Surrogate-model predictions

ML-estimated r2SCAN+rVV10 predicts that the cubic YNi2(111)/cubic LaP(100) interface (remark: this method failed a lab check: work of separation) has an interface separation energy of 2.13 J m⁻².
ML-estimated r2SCAN+rVV10 gives the cubic ThSe(100)/cubic CuAu3(110) interface an interface separation energy of 2.38 J m⁻².
ML-estimated r2SCAN+rVV10 predicts that the cubic PaN(100)/cubic LiZnN(110) interface (remark: this method failed a lab check: work of separation) has an interface separation energy of 2.53 J m⁻².
ML-estimated r2SCAN+rVV10 predicts that the cubic Fe(100)/trigonal Pr2O2Se(01-11) interface (remark: this method failed a lab check: work of separation) has an interface separation energy of 1.67 J m⁻².
ML-estimated r2SCAN+rVV10 gives the cubic Bi12SiO20(110)/monoclinic HfS3(001) interface an interface separation energy of 0.29 J m⁻².
ML-estimated r2SCAN+rVV10 predicts that Cmcm CrB(111) on P-3m1 MgCl2(0001) (remark: this method failed a lab check: work of separation) has an interface separation energy of 0.24 J m⁻².
ML-estimated r2SCAN+rVV10 predicts that the tetragonal TaO2(100)/hexagonal NbGe2(0001) interface has an interface separation energy of 1.56 J m⁻².
ML-estimated r2SCAN+rVV10 predicts that P-31c Ti3O(10-10) on Pm-3m ErMg(110) has an interface separation energy of 2.65 J m⁻².
ML-estimated r2SCAN+rVV10 predicts that the trigonal Ta2C(01-11)/cubic YPt3(111) interface has an interface separation energy of 3.59 J m⁻².
ML-estimated r2SCAN+rVV10 gives the hexagonal Mg(0001)/tetragonal NbP(103) interface an interface separation energy of 1.81 J m⁻².
ML-estimated r2SCAN+rVV10 predicts that the hexagonal YCo5(11-21)/tetragonal NbRu(101) interface has an interface separation energy of 4.38 J m⁻².
ML-estimated r2SCAN+rVV10 predicts that the cubic NdPt2(100)/cubic BaMoO3(100) interface has an interface separation energy of 3.12 J m⁻².
ML-estimated r2SCAN+rVV10 gives the hexagonal Zr5Si3(10-10)/cubic Nb(110) interface an interface separation energy of 4.5 J m⁻².
ML-estimated r2SCAN+rVV10 gives the tetragonal NbIr(100)/orthorhombic BaCu4S3(010) interface (remark: this method failed a lab check: work of separation) an interface separation energy of 2.24 J m⁻².
ML-estimated r2SCAN+rVV10 gives P63/mmc Ti(10-10) on P63/mmc Hf(0001) an interface separation energy of 4.06 J m⁻².
ML-estimated r2SCAN+rVV10 predicts that the cubic LaPb3(110)/trigonal La2O3(0001) interface (remark: this method failed a lab check: work of separation) has an interface separation energy of 1.04 J m⁻².